Formula, Space group, Case, Theory, Remark, Result
Rb6HgTe4, P63mc, -, ML-r2SCAN and r2SCAN+rVV10, -, optical dielectric constant 4.23
In solute in Cu at 900 K, -, -, ML-DFT-r2SCAN, -, free energy of solute segregation to grain boundaries -0.54 eV
AgCr2NaSe4O12, P-1, -, ML-r2SCAN+U, -, electron band mass 2.67 m_e
BaMoO4(101) with a PrSF(001) overlayer, -, -, ML-r2SCAN+rVV10 with HSE06 band edges, 4f levels left out, valence band offset of PrSF with respect to BaMoO4 1.06 eV
PdCu3Si4, C2/c, -, ML-DFT-r2SCAN, -, resistivity ρ at 300 K 17.6 micro-ohm cm
4H-SiC/La0.9Dy0.1O1.5 interface, -, -, ML-r2SCAN with hybrid band edges, a learned potential made the glass; this method failed a lab check; 4f levels left out, conduction band offset of La0.9Dy0.1O1.5 with respect to 4H-SiC 0.02 eV
AlBe4Ag, P-6m2, (10-11) facet, ML-DFT-r2SCAN, -, surface formation energy 1.32 J/m^2
two-layer CuF(OH), -, -, ML-r2SCAN+rVV10, this method failed a lab check, ideal work of separation 0.862 J/m^2
LaInO3(010) (orthorhombic perovskite structure) covered by Be(0001), -, -, ML-r2SCAN+rVV10, this method failed a lab check, work of separation W_sep 2.57 J/m^2
Pt3Ru, P4/mmm, (001) facet, ML-DFT-r2SCAN, -, surface formation energy 1.93 J/m^2
HfLaSiOx glass (Hf:La:Si = 67:19:14), -, -, ML-r2SCAN+rVV10, a learned potential made the glass, modulus of elasticity 118 GPa
Cr7Ho8TeO32, I222, -, ML-DFT-r2SCAN, 4f levels left out, estimated electronic band gap 0.81 eV
Be2SnS4, Cccm, -, ML-DFT-r2SCAN, -, heat of formation -0.77 eV/atom
barium orthosilicate, I4_1/amd, "(110) facet, from the bulk band edges", ML-DFT-HSE06, -, ionization potential 6.11 eV
GaAgSi2Se6, P-31c, -, ML-r2SCAN+rVV10, without LO-TO splitting, maximum zone-center phonon frequency (no LO-TO splitting) 490 cm^-1
HfP4Te8, P6_3/mmc, -, ML-DFT-r2SCAN, -, ħω_p 1.24 eV
MgLaIn4, I4/mcm, -, ML-DFT-r2SCAN, -, modulus of rigidity (G) 21.6 GPa
ordered Hg0.5Cd0.5Se0.5S0.5, Cc, at a temperature of 300 K, ML-DFT-r2SCAN, -, phonon thermal conductivity of the isotopically pure crystal 0.66 W/mK
Cu6Mg3SrBa2Sb6, P1, -, ML-DFT-r2SCAN, -, B0 56 GPa
SiMgOx glass (Si:Mg = 73:27), -, -, an ML model of a learned potential, -, mass density (ρ) 2.36 g/cc
BaSrMnSe3, Pnma, -, ML-r2SCAN+rVV10 and HSE06, -, optical dielectric constant 5.28
amorphous Mg67Ga14In13W6 oxide, -, -, ML-DFT-r2SCAN, a learned potential made the glass, low-frequency dielectric constant 12.3
Li4Ag5AuCd4In10S24, P1, "neutral Ag vacancy, Ag-rich", ML-r2SCAN+rVV10, -, formation energy E_f 1.07 eV
Rb2TiSeS2, P1, -, ML-r2SCAN and r2SCAN+rVV10, -, total (electronic + ionic) dielectric constant 8.8